These calculated values have been blurred a little, so none is exact

formula	symmetry	case	method	remark	result
MgO	-	Al diffusing interstitially, triply positive	approximate r²SCAN	-	three-dimensional migration energy 1.15 eV
4H-SiC	P63mc, No. 186	migration of the B_C–Vac_C pair, singly negative	approximate r²SCAN	-	barrier to migration along the (0 0 1) plane 4.69 eV
Ge	-	Co diffusing interstitially, singly positive, unpaired electrons: 2	approximate r²SCAN	The search reached its limit of time before it had tried every likely hop, so a lower path is likelier than usual	three-dimensional migration energy 0.08 eV
BN	P63/mmc	He migration by the interstitial mechanism, hexagonal, charge 0	approximate HSE	-	barrier to migration along the (0 0 1) plane 0.05 eV
La2O3	P-3m1	H migration by the interstitial mechanism, hexagonal, charge +1	approximate r²SCAN	-	barrier to migration along the (0 0 1) plane 0.73 eV
InP	-	Zr diffusing interstitially, net charge +4	approximate r²SCAN	-	three-dimensional migration energy 2.23 eV
zircon-type ZrSiO4	I41/amd, No. 141	Co diffusing interstitially, singly positive, unpaired electrons: 2	approximate HSE	By the program's test, r2SCAN's top is a crossing of two electronic states, and not a smooth saddle	migration energy along [0 0 1] 0.75 eV
zinc-blende BAs	F-43m, No. 216	migration of the Al_B–Vac_B pair, triply negative	approximate r²SCAN	The r2SCAN search in 216 sites also met a path whose top is at only about 3.4 eV	three-dimensional migration energy 3.75 eV
Si	-	Ga diffusing interstitially, singly positive	approximate r²SCAN	-	three-dimensional migration energy 1.52 eV
bixbyite In2O3	Ia-3, No. 206	Si diffusing interstitially, net charge +4	approximate r²SCAN	-	three-dimensional migration energy 2.05 eV
rutile GeO2	P42/mnm, No. 136	Ga diffusing interstitially, triply positive	approximate r²SCAN	-	migration energy along [0 0 1] 0.39 eV
bixbyite Y2O3	Ia-3, No. 206	migration of the C_O–Vac_O pair, net charge 0	approximate HSE	-	three-dimensional migration energy 2.31 eV
rhombohedral LiTaO3	R3c, No. 161	C diffusing interstitially, doubly negative	approximate r²SCAN	The lowest form's or the saddle's largest moves, in the smaller cell and then in HSE06, add up to over 0.8 Å, so HSE06's value is less sure	three-dimensional migration energy 1.02 eV
corundum Al2O3	R-3c, No. 167	migration of the Si_Al–Vac_Al pair, doubly negative	approximate r²SCAN	-	barrier to migration along the (0 0 1) plane 2.56 eV
α-quartz SiO2	P3221, No. 154	Ar diffusing interstitially, net charge 0	approximate HSE	-	migration energy along [0 0 1] 0.19 eV